crystal & space group & system & method & remark & result \\
\hline
Mg$_3$TeSe$_2$ & Cc & - & ML-r²SCAN+rVV10 & - & shear modulus G 15.9 GPa \\
SnRuCuTe & F$\bar{4}$3m & - & ML-HSE & - & predicted band gap E$_g$ 0.00 eV \\
cubic CsPbBr$_3$ (100)/tetragonal Ba$_3$TiS$_5$ (001) stack & - & - & ML-r²SCAN+rVV10 & this method failed a lab check & interface separation energy 0.75 J/m² \\
non-crystalline AlLaSiO$_x$ (Al:La:Si = 51:29:20) & - & - & ML-HSE & a learned potential made the glass & predicted electronic band gap taking tail states into account 5.47 eV \\
Cs2SmSbS4 & P2 & - & ML-r²SCAN & - & bulk elastic modulus 27.9 GPa \\
LaCaRhZn$_4$Bi$_2$ & I4mm & - & ML-r²SCAN & - & formation energy from the elements -0.52 eV atom⁻¹ \\
CaZrWO$_6$ & R3 & - & ML-r²SCAN & - & predicted band gap E$_g$ 4.00 eV \\
Mg8Al5N10Br & Imma & Br vacancy & ML-DD-RSH-CAM & further charges may be stable & charge-state transition level (−/0) referenced to the VBM 4.04 eV \\